compound	theory	remark	electron barrier [eV]
Cmcm Hf3AlN(001) on Pnma BaCu2Se2(101)	ML-r²SCAN+rVV10 with HSE06 band edges	this method failed a lab check	0.52
Fm-3m TiN(100) on Ima2 Ca2Al2O5(110), fit 2	ML-r²SCAN+rVV10 with HSE06 band edges	this method failed a lab check	2.26
I4/mmm MoSi2(001)/Pnma P2O5(100)	ML-r²SCAN+rVV10 with HSE06 band edges	this method failed a lab check	0.89
P6/mmm HfB2(10-11)/Ia-3 In2O3(100)	ML-r²SCAN+rVV10 with HSE06 band edges	this method failed a lab check	-0.31
C2/m Pt3Si(10-1)/P2_1/m V2O5(001)	ML-r²SCAN+rVV10 with HSE06 band edges	this method failed a lab check	0.30
Fm-3m Rh(111)/R-3m Bi2Se3(0001)	ML-r²SCAN+rVV10 with HSE06 band edges	this method failed a lab check	-0.67
Im-3m Mo(100)/I4/mmm Ba4Sb2O(001)	ML-r²SCAN+rVV10 with HSE06 band edges	this method failed a lab check	-0.08
Pnma NiGe(001)/F-43m BAs(110)	ML-r²SCAN+rVV10 with HSE06 band edges	this method failed a lab check	1.47
I4/mcm Nb5Si3(100) on Fm-3m SrS(100)	ML-r²SCAN+rVV10 with HSE06 band edges	this method failed a lab check	0.49
Pbam Ru5Si3(100)/Pnma LaRhO3(110)	ML-r²SCAN+rVV10 with HSE06 band edges	this method failed a lab check	0.83
P4/mmm TiAl(110)/I4/mmm Ba4Sb2O(001)	ML-r²SCAN+rVV10 with HSE06 band edges	this method failed a lab check	0.09
P-6m2 LiPd(10-10) on Cmcm MgTi2O5(001)	ML-r²SCAN+rVV10 with HSE06 band edges	this method failed a lab check	0.66
Pm-3m HoHg(111)/Pnma SrHfO3(010)	ML-r²SCAN+rVV10 with HSE06 band edges	this method failed a lab check; 4f levels left out	0.98
P-6m2 NbN(10-10)/Pnma SrV2O6(100)	ML-r²SCAN+rVV10 with HSE06 band edges	this method failed a lab check	0.40
Cmcm HfGe2(010)/P-3m1 Nd2O3(0001)	ML-r²SCAN+rVV10 with HSE06 band edges	this method failed a lab check; 4f levels left out	1.35
P4/mmm CoPt(001)/Fm-3m ThO2(111)	ML-r²SCAN+rVV10 with HSE06 band edges	this method failed a lab check	2.25
P4_2/mnm CoGa3(111)/R-3m SrZrN2(10-14)	ML-r²SCAN+rVV10 with HSE06 band edges	this method failed a lab check	-0.07
P4/mmm CoPt(101)/R-3m Bi2Te3(0001)	ML-r²SCAN+rVV10 with HSE06 band edges	this method failed a lab check	-0.71
Fm-3m Al(111)/P2_1/c La2SiO5(10-1)	ML-r²SCAN+rVV10 with HSE06 band edges	this method failed a lab check	2.05
R-3m Sb(0001)/Ia-3d Y3Al5O12(110)	ML-r²SCAN+rVV10 with HSE06 band edges	this method failed a lab check	2.85
Fm-3m HoAs(100)/P-3m1 MgAl2C2(0001)	ML-r²SCAN+rVV10 with HSE06 band edges	this method failed a lab check; 4f levels left out	1.95
Fm-3m PtIn2(111)/R-3m AgInO2(01-12)	ML-r²SCAN+rVV10 with HSE06 band edges	this method failed a lab check	-0.01
P-3m1 PtSe2(0001) on R-3m CaGa2As2(11-20)	ML-r²SCAN+rVV10 with HSE06 band edges	this method failed a lab check	0.85
Pm-3m LaZn(110)/R-3 CaPtF6(11-20), fit 2	ML-r²SCAN+rVV10 with HSE06 band edges	this method failed a lab check	0.96
P6_3/mmc V2GaC(0001)/P-42_1m AgYTe2(101)	ML-r²SCAN+rVV10 with HSE06 band edges	this method failed a lab check	0.59
P4_2/mnm TaO2(110)/P6_3mc CdSe(0001)A	ML-r²SCAN+rVV10 with HSE06 band edges	this method failed a lab check	-0.24
P63/mmc Mo2GaC(0001) on Fm-3m SrSe(100)	ML-r²SCAN+rVV10 with HSE06 band edges	this method failed a lab check	0.25
P6_3/mmc Ti2AlN(0001)/P4_12_12 SiO2(001)	ML-r²SCAN+rVV10 with HSE06 band edges	this method failed a lab check	2.54
Fm-3m LaSb(100)/Ia-3 Gd2O3(110)	ML-r²SCAN+rVV10 with HSE06 band edges	this method failed a lab check; 4f levels left out	1.66
P6_3/mmc Re(10-10)/Pbcn Rh2S3(100)	ML-r²SCAN+rVV10 with HSE06 band edges	this method failed a lab check	0.42
Immm Ti3B4(001)/P-3m1 Rb2PtC2(11-20), fit 2	ML-r²SCAN+rVV10 with HSE06 band edges	this method failed a lab check	0.18
P2_1/m HfTe3(001)/P-4m2 InGaAs2(100) [zincblende (110)]	ML-r²SCAN+rVV10 with HSE06 band edges	this method failed a lab check	0.55